Approximate values from a learned model for materials that may not exist:

crystal  symmetry  system  theory  remark  result
BaSrFe8Co2Si6  Amm2  -  ML-DFT-r2SCAN  -  bulk modulus B 82 GPa
ZnAl4As4Te  R3m  -  ML-HSE06 with spin-orbit coupling where it matters, over all directions  -  electron effective mass 0.4 m₀
monoclinic TlTb4Te3  P2/c  -  ML-DFT-HSE06  4f levels left out  estimated electronic band gap 0.0 eV
triclinic Rb9Ga4As7  P-1  -  ML-DFT-HSE06  -  estimated electronic band gap 1.4 eV
orthorhombic Sr2MoO5  Pnma  -  ML-DFT-r2SCAN  -  shear modulus G 55 GPa
tetragonal SrMn2Cl6  P-42m  -  ML-r2SCAN+U+rVV10  -  electron effective mass 3 m₀
(110) orthorhombic TcAs2 surface  Pnnm  -  ML-RPBE  -  *OH adsorption energy ΔE from RPBE 0.3 eV
trigonal lanthanum oxyselenide  P-3m1  -  ML-DFT-r2SCAN  -  electronic part of the relative permittivity (εel) 5.2
tetragonal Pd2AuSb  P4/mmm  -  ML-DFT-r2SCAN  -  plasma frequency 5.9 eV
cubic Bi12GeTe20  I23  -  ML-DFT-r2SCAN  -  static εr 60
orthorhombic Pd3AgGe  Amm2  -  ML-DFT-r2SCAN  -  estimated electronic band gap 0.0 eV
FeNbTe5  P21/m  -  ML-r2SCAN+rVV10  -  E_form -0.3 eV per atom
amorphous Si59Hf21Sn11Ni9 oxide  -  -  ML-r2SCAN+rVV10  a learned potential made the glass  E_form -2.9 eV per atom
monoclinic Li3B4O6N  Cc  -  ML-DFT-r2SCAN  without LO-TO splitting  ω_max(Γ) 1219 cm⁻¹
In in Cu at 850 K  -  -  ML-DFT-r2SCAN  -  ΔG_seg (bulk → GB) -0.5 eV
P63mc ZnO(11-20) on Pmn21 Ag3PSe4(110)  -  -  ML-r2SCAN+rVV10 with HSE06 band edges  -  valence band offset (ZnO relative to Ag3PSe4) -1.2 eV
RhAl  Pm-3m  (110) surface  ML-DFT-r2SCAN  -  surface energy 2.0 J/m^2
C8H28Cu2N12O6S6  P-1  -  ML-r2SCAN+rVV10  -  E_form -0.4 eV per atom
TaCr gate on a-Al2O3  -  -  ML-DFT-r2SCAN  a learned potential made the glass; this method failed a lab check  gate electrode EWF 3.9 eV
Li2Pa3Ta4B3N9  P-6m2  -  ML-DFT (LDA)  -  bulk modulus B 266 GPa
TiZnAl6  P4/mmm  (110) surface  ML-DFT-r2SCAN  -  surface energy 1.3 J/m^2
bilayer 3R-WS2  -  -  ML-r2SCAN+rVV10  this method failed a lab check  ideal work of separation 0.34 J/m^2
Fm-3m CsF(100) on P-3m1 Sm2O2S(01-11)  -  -  ML-r2SCAN+rVV10 with HSE06 band edges  4f levels left out  valence band offset (CsF relative to Sm2O2S) -3.4 eV
PbTi0.75Hf0.25O3/KTaO3 heterojunction, strained to SrTiO3 (001)  -  -  an ML model of a dielectric-dependent hybrid + spin-orbit coupling  this method failed a lab check  valence band offset (PbHf0.25Ti0.75O3 relative to KTaO3) 1.3 eV
In0.5625Ga0.4375As0.875Sb0.125/P heterojunction, strained to Si0.25Ge0.75 (001)  -  -  ML-HSE06 + spin-orbit coupling  this method failed a lab check  valence band offset (In0.5625Ga0.4375As0.875Sb0.125 relative to P) 0.7 eV
monoclinic AgMnO2  C2/m  at 300 K  ML-r2SCAN+U  -  isotope-pure lattice thermal conductivity (LTC) 22 W m-1 K-1
Ta3SI7 (2L)  -  -  ML-r2SCAN+rVV10  this method failed a lab check  ideal work of separation 0.26 J/m^2
Cs2HAl3F12  P4mm  O on F's site, in the growth that favours it most  ML-r2SCAN with HSE06 band edges  further charges may be stable  formation energy ΔEf with the Fermi level at the center of the bandgap 1.6 eV
tetragonal U2Au2Cd  P4/mbm  -  ML-DFT-r2SCAN  -  estimated electronic band gap 0.0 eV
Pb3Ni on amorphous Al2O3 with 7 O/nm² between them  -  -  ML-DFT-r2SCAN  a learned potential made the glass; this method failed a lab check  gate electrode EWF 5.0 eV
monolayer h-BN on ZrSiS  -  -  ML-r2SCAN+rVV10  -  work of separation without relaxation 0.3 J/m^2
(023) monoclinic Swarts reagent surface  Cm  from the bulk band edges  ML-DFT-HSE06  -  ionisation energy 8.5 eV